Estimates for ideal, clean interfaces

According to surrogate r²SCAN+rVV10, a cubic LaMg2 (110)/SiO2 (100) [I-42d] stack (remark: this method failed a lab check: work of separation) has a work of separation of 2.71 J/m². According to surrogate r²SCAN+rVV10, Fm-3m Rb2O(111) on Immm RbO(011) has a work of separation of 0.21 J/m². At the surrogate r²SCAN+rVV10 level, a tetragonal AlInP2 (001) [zincblende (100)]/tetragonal Sr3Ti2O7 (001) stack shows a work of separation of 1.11 J/m². According to surrogate r²SCAN+rVV10, a L12 ScRh3 (111)/monoclinic Nb6C5 (021) stack has a work of separation of 3.92 J/m². At the surrogate r²SCAN+rVV10 level, a RuAl (110) coating on β-NaFeO2-structured LiGaO2 (010) (remark: this method failed a lab check: a work of adhesion's change between two substrates) shows a work of separation of 1.93 J/m². According to surrogate r²SCAN+rVV10, an orthorhombic Pd7Se4 (010)/antifluorite Ir2P (111) stack has a work of separation of 2.66 J/m². At the surrogate r²SCAN+rVV10 level, P42/mnm IrO2(100) on P-62m Pd2Si(10-10) shows a work of separation of 2.84 J/m². According to surrogate r²SCAN+rVV10, an orthorhombic TiGe2 (010)/tetragonal Ta2Ni (110) stack has a work of separation of 4.43 J/m². At the surrogate r²SCAN+rVV10 level, a hexagonal GaN (10-10)/trigonal La2O2S (01-11) stack shows a work of separation of 1.07 J/m². According to surrogate r²SCAN+rVV10, I4/mcm CuAl2(110) on Cmcm Ca3VN3(010) (remark: this method failed a lab check: work of separation) has a work of separation of 1.59 J/m². At the surrogate r²SCAN+rVV10 level, Pm-3m Ca3BiN(100) on Fm-3m CaTe(100) shows a work of separation of 0.73 J/m². According to surrogate r²SCAN+rVV10, a cubic Mo3Ga (110)/hexagonal WC (11-20) stack has a work of separation of 5.17 J/m². According to surrogate r²SCAN+rVV10, a tetragonal BaNb4O6 (001)/tetragonal SnO (001) stack (remark: this method failed a lab check: work of separation) has a work of separation of 0.57 J/m². At the surrogate r²SCAN+rVV10 level, a hexagonal Ti2AlC (0001)/tetragonal FePd (001) stack shows a work of separation of 4.38 J/m². At the surrogate r²SCAN+rVV10 level, Fm-3m LaSe(100) on I4/mmm TiAl3(001) shows a work of separation of 1.56 J/m². According to surrogate r²SCAN+rVV10, R-3m Ba3P2O8(0001) on Fm-3m Na2Se(111) has a work of separation of 0.43 J/m². At the surrogate r²SCAN+rVV10 level, a tetragonal Pd4S (100)/tetragonal Ta2Se (001) stack shows a work of separation of 1.37 J/m². At the surrogate r²SCAN+rVV10 level, a hexagonal Na3P (10-10)/orthorhombic Si2N2O (010) stack shows a work of separation of 1.75 J/m². At the surrogate r²SCAN+rVV10 level, a cubic HfC (100)/trigonal CaCd2As2 (10-11) stack (remark: this method failed a lab check: work of separation) shows a work of separation of 0.8 J/m². At the surrogate r²SCAN+rVV10 level, a cubic Ir (100)/cubic YB12 (111) stack shows a work of separation of 5.83 J/m². According to surrogate r²SCAN+rVV10, a tetragonal SrGa4 (112)/Heusler Co2FeGa (100) stack has a work of separation of 2.86 J/m². At the surrogate r²SCAN+rVV10 level, a tetragonal Nb4O5 (100)/tetragonal MnAl (001) stack shows a work of separation of 3.34 J/m². At the surrogate r²SCAN+rVV10 level, a cubic HfRu (100)/rhombohedral Ni3S2 (10-11) stack shows a work of separation of 3.5 J/m². According to surrogate r²SCAN+rVV10, P63/mmc TiSe(10-10) on I-42m Ag2BaGeS4(001) (remark: this method failed a lab check: work of separation) has a work of separation of 1.06 J/m².